Within ML-r2SCAN meta-GGA, Mg2Ru2Si (space group Pmmn) is found to have an E_f of -0.29 eV per atom.